# Predictions of a model fitted to DFT for known or invented materials

When amorphous Ge42Co39Ti19 is calculated with ML-DFT-r2SCAN (remark: a learned potential made the glass), the dielectric constant κ (static) is 18.
When amorphous Cu53Sc24Al14Au9 is calculated with ML-DFT-r2SCAN (remark: a learned potential made the glass), the energy of formation ΔEf is -0.3 eV per atom.
When MgMoO3(010) surface in Pnma is calculated with ML-RPBE, the RPBE adsorption energy of Cl is -1.7 eV.
When Sr4SnAs4 in P-43n is calculated with ML-r2SCAN+rVV10, the CBM effective mass is 0.8 m_0.
When BaBiPt in Imm2 is calculated with ML-DFT-r2SCAN, the shear elastic modulus is 24 GPa.
We ran ML-DFT-r2SCAN on La2O5Se2Zr2 in I4/mmm and found that its ion-clamped dielectric constant is 5.4.
We ran ML-r2SCAN+rVV10 with HSE06 band edges on tetragonal WSi2(110) on triclinic Nb2Se9(010) (remark: this method failed a lab check) and found that its Schottky barrier to the conduction band is 0.8 eV.
We ran ML-DFT-r2SCAN on Al3Ca2Mn(21-30) surface in P63/mmc and found that its surface energy per unit area is 1.1 J/m^2.
We ran ML-r2SCAN with hybrid band edges on amorphous Hf0.9B0.1O1.95 on monolayer MoSe2 (remark: a learned potential made the glass; this method failed a lab check) and found that its conduction band discontinuity ΔEc (positive if higher in the insulator) is 1.9 eV.
When CsHKO12ScW3 in P-1 (temperature: 300) is calculated with ML-DFT-r2SCAN, the r2SCAN-BTE orientationally averaged lattice thermal conductivity at 300 K in the isotopically pure limit is 0.9 W/m-K.
When single-layer WSe2 with an amorphous Zr0.6Al0.4O1.8 overlayer is calculated with ML-r2SCAN with hybrid band edges (remark: a learned potential made the glass; this method failed a lab check), the conduction band discontinuity ΔEc (positive if higher in the insulator) is 1.2 eV.
When KLi3S4Si(010) surface in P-1 (from the bulk band edges) is calculated with ML-r2SCAN+rVV10, the E_vac − E_VBM is 5.0 eV.
When BaPt4Zn6(10-13) surface in P-6m2 is calculated with ML-DFT-r2SCAN, the O adsorption energy (r2SCAN) is -0.4 eV.
When amorphous Te42As31Ga27 is calculated with an ML model of a learned potential, the ρ_mass is 5.1 g/cm³.
When F5MgSSnTl in P-1 is calculated with ML-r2SCAN+rVV10, the enthalpy of formation is -2.6 eV per atom.
We ran ML-DFT-r2SCAN on the (101) surface of Hf5RuRh4 in P4/mmm and found that its surface energy per unit area is 2.0 J/m^2.
When aluminum incorporated on the zinc sublattice (Al_Zn) in CuGaSe3Zn in Cm (in the growth that favours it most) is calculated with ML-r2SCAN with HSE06 band edges (remark: further charges may be stable), the E_form (EF at midgap) is 0.3 eV.
When a film of cubic ScNiSb(100) on tetragonal CuInSe2(110) is calculated with ML-r2SCAN+rVV10 (remark: this method failed a lab check), the work of interfacial separation is 1.4 J/m^2.
When the (103) surface of LaAgPb2 in P4/nmm is calculated with ML-r2SCAN+rVV10, the work function is 3.7 eV.
When amorphous Si31As8Te61 is calculated with an ML model of a learned potential, the ρ_mass is 4.3 g/cm³.
We ran ML-DFT-r2SCAN on MgNa3ScTe4 in P-43m (at 300 K) and found that its κ_lat without phonon-isotope scattering is 0.9 W/m-K.
When amorphous Sb38Ge28Te22Se12 is calculated with ML-r2SCAN+rVV10 (remark: a learned potential made the glass), the E-modulus is 30 GPa.
We ran ML-HSE06 + SOC on the junction between Al0.1875Ga0.8125As0.4375P0.5625 and GaAsP (18.75% P) (substrate: GaAs(001)) (remark: this method failed a lab check) and found that its valence band discontinuity ΔEv (positive if higher in the first layer) is -0.2 eV.
We ran ML-r2SCAN+rVV10 with HSE06 band edges on Co(0001) on SiC(10−10) (4H structure) and found that its Schottky barrier to the conduction band is 1.6 eV.
We ran ML-DFT-HSE06 on C26H20Mn2N4O12P2 in P-1 and found that its estimated energy band gap is 3.1 eV.
When HfTiS4 in C2/m is calculated with ML-DFT-HSE06, the ion-clamped dielectric constant is 9.
We ran ML-r2SCAN+rVV10 with HSE06 band edges on an orthorhombic GdAlO3(100)/rhombohedral KLuS2(0001) heterostructure (remark: 4f levels left out) and found that its valence band discontinuity ΔEv (positive if higher in the film) is -4.7 eV.
We ran ML-DFT-r2SCAN on the (001) surface of SrCaCuScO3S in P4/nmm and found that its surface energy per unit area is 0.9 J/m^2.
When amorphous Sb8Te92 is calculated with ML-r2SCAN with HSE06's shift (remark: a learned potential made the glass; this method failed a lab check), the estimated Tauc optical gap is 0.4 eV.
We ran ML-DFT-PBEsol on ZrTa3C4 in Pm-3m and found that its ρ(300 K) is 16 μΩ-cm.
When amorphous Si0.7Hf0.3O1.22N0.52 on monolayer MoS2 is calculated with ML-r2SCAN with hybrid band edges (remark: a learned potential made the glass; this method failed a lab check), the conduction band discontinuity ΔEc (positive if higher in the insulator) is 2.3 eV.
We ran ML-DFT-r2SCAN on Re3Ru13(113) surface in Amm2 and found that its surface energy per unit area is 3.1 J/m^2.